These notes report only estimates from a machine-learned model of what the named methods would give, not calculations or measurements. Some random noise has been added.

System: the Pt_i defect at the interface of Tl on Ge(001) (remark: an idealized interface); functional: ML-predicted r2SCAN; interfacial segregation energy (energy at the preferred interface site, taking the semiconductor interior as zero): about -2.04 eV.
Within ML-predicted r2SCAN, the interface segregation energy for an interface between Y3Ge5 (AlB2 type with ordered vacancies) and Si(111) containing Mg on a host lattice site (remark: an idealized interface) comes to -2.17 eV.
This section concerns the ScIn3 (relaxed from COD 1539387)/Si(001) interface with substitutional Sn on the Si site (remark: an idealized interface), whose interface segregation energy (referenced to the dopant inside the semiconductor, negative if the best interface site attracts it) in ML-predicted r2SCAN is -0.2 eV.
Question: For the Mn_i defect at the Rh2Ge/SiGe(001) interface (remark: an idealized interface), what is the segregation energy (negative when the best interface site is more stable than a site inside the semiconductor) in ML-predicted r2SCAN? Answer: -2.0 eV.
This section concerns interstitial Hf in the interfacial region of Nb/Si(110) (remark: an idealized interface), whose energy of segregation (dopant at the optimal interface site minus dopant in the semiconductor) in ML-predicted r2SCAN is -2.8 eV.
ML-predicted r2SCAN predicts the segregation energy (negative when the best interface site is more stable than a site inside the semiconductor) for an interface between ScCo and SiGe(001) containing interstitial Na (remark: an idealized interface) to be -1.07 eV.
With exchange and correlation described by ML-predicted r2SCAN, the segregation energy (energy change on moving the dopant from inside the semiconductor to its most stable interface site) for the amorphous Al2Si2O7/Ge(001) heterointerface hosting Si occupying one Ge site (remark: an idealized interface; a learned potential made the glass) is about -2.84 eV.
This section concerns B occupying one Ge site located at the Ge(110)/Ti boundary (remark: an idealized interface), whose interfacial segregation energy (energy at the preferred interface site, taking the semiconductor interior as zero) in ML-predicted r2SCAN is about -0.98 eV.
The segregation energy (minimum dopant energy over interface sites minus its energy within the semiconductor) for interstitial Ti at the Si(111) face beneath a layer of Au (remark: an idealized interface), according to ML-predicted r2SCAN, is -1.42 eV.
Here the segregation energy per atom (most stable interface position minus a position inside the semiconductor) for an interface between NbCo2Ga and Si(001) containing Bi substituting for Si (remark: an idealized interface) is given by ML-predicted r2SCAN as -1.9 eV.
For N on a host lattice site at the boundary between SiGe(110) and a film of LaSi2 (ThSi2 type) (remark: an idealized interface), ML-predicted r2SCAN gives the minimum segregation energy (interface minus semiconductor interior, at the most favourable site) as -3.80 eV.
The segregation energy obtained with ML-predicted r2SCAN for Lu3Si5 on Ge(110) with the Na interstitial at the interface (remark: an idealized interface) is -0.88 eV.
In this work, the segregation energy (negative when the best interface site is more stable than a site inside the semiconductor) for a single Al interstitial in the interfacial region of TiGe2 (C54)/Ge(111) (remark: an idealized interface) at the ML-predicted r2SCAN level is -2.7 eV.
This section concerns an extra Pt atom between lattice sites at the boundary between Si(110) and a film of Sn (remark: an idealized interface), whose interfacial segregation energy in ML-predicted r2SCAN is -2.1 eV.
We consider N occupying one Si site at the plane of contact between IrSi (MnP type) and SiGe(001) (remark: an idealized interface), for which the ML-predicted r2SCAN energy of segregation (dopant at the optimal interface site minus dopant in the semiconductor) is -1.6 eV.
In ML-predicted r2SCAN, the segregation energy (final minus initial energy as the dopant leaves the semiconductor interior for the best interface site) associated with one Mn atom in an interstitial position placed at the amorphous Al2O3-on-Si(001) interface (remark: an idealized interface; a learned potential made the glass) is about 0.1 eV.
Within ML-predicted r2SCAN, the segregation energy for Sc at an interstitial site at the junction of amorphous Zr0.9Al0.1O1.95 and Si(001) (remark: an idealized interface; a learned potential made the glass) comes to about -3.29 eV.
Next is the HfRu/Si(110) heterointerface hosting the B interstitial (remark: an idealized interface), where ML-predicted r2SCAN puts the interfacial segregation energy (energy at the preferred interface site, taking the semiconductor interior as zero) at about -3.50 eV.
